Machine-learning estimates, not calculations

ML-estimated r2SCAN+rVV10 predicts that I-42m Cu2CdSnS4 (001) deposited on I4/mmm BaO2 (001) has a work of separation of 0.51 J/m2.

ML-estimated r2SCAN+rVV10 predicts that P63/mcm Y5Si3 (10-10) deposited on P63/mmc SrAgP (10-10) (remark: this method failed a lab check: work of separation) has a work of separation of 1.67 J/m2.

ML-estimated r2SCAN+rVV10 gives I4/mmm Y2BiO2 (103) deposited on P63/mmc Ti (0001) a work of separation of 2.62 J/m2.

ML-estimated r2SCAN+rVV10 predicts that I4/mmm In (110) deposited on Pn-3m SiC2N4 (100) (remark: this method failed a lab check: work of separation) has a work of separation of 0.66 J/m2.

ML-estimated r2SCAN+rVV10 gives Pnma Sr2Ge(001) on F-43m BeTe(100) a work of separation of 1.26 J/m2.

ML-estimated r2SCAN+rVV10 predicts that Ca(111) on YB2(10−11) (aluminium diboride structure) (remark: this method has passed no lab check, and failed one on pairs that react) has a work of separation of 1.65 J/m2.

ML-estimated r2SCAN+rVV10 predicts that Cmce Bi2TeO6 (010) deposited on R-3c NdAlO3 (01-12) has a work of separation of 2.07 J/m2.

ML-estimated r2SCAN+rVV10 gives Pbcn Mo2C (010) deposited on P63mc BeO (0001)B (remark: this method failed a lab check: work of separation) a work of separation of 1.74 J/m2.